At the ML-DFT (r2SCAN) level, Th and Ni on each other's sites in ThNiGe2 in Cmcm (charge: 0) shows an energy to exchange two nearby atoms of 4.7 eV. According to ML-DFT (r2SCAN), a pair of La_Co and Co_La antisite defects in monoclinic Al₃Co₂La₃ in C2/m (charge: 0) has an energy to exchange two nearby atoms of 2.8 eV. At the ML-DFT (r2SCAN) level, a pair of Cu_O and O_Cu antisite defects in orthorhombic CuLi₅O₃ in Cccm (charge: 0) shows an energy to exchange two nearby atoms of 5.5 eV. According to ML-DFT (r2SCAN), a pair of Ti_Mn and Mn_Ti antisite defects in orthorhombic Mn₃O₁₂Ti₄Zn in Cmm2 (charge: 0) has an energy to exchange two nearby atoms of 0.1 eV. According to ML-DFT (r2SCAN), a pair of S_Cu and Cu_S antisite defects in tetragonal Cu₃SSe₄ in I-42m (charge: 0) has an energy to exchange two nearby atoms of 1.7 eV. At the ML-DFT (r2SCAN) level, a pair of Mg_Ga and Ga_Mg antisite defects in trigonal Ba₃Ga₄Mg₆Zn₈ in P-3m1 (charge: 0) shows an energy to exchange two nearby atoms of 0.2 eV. At the ML-DFT (r2SCAN) level, a pair of Nd_Sc and Sc_Nd antisite defects in tetragonal NdScSi in I4/mmm (charge: 0) shows an energy to exchange two nearby atoms of 1.5 eV. At the ML-DFT (r2SCAN) level, Be and Ni on each other's sites in Be2NiO3 in P-3m1 (charge: 0) shows an energy to exchange two nearby atoms of 1.1 eV.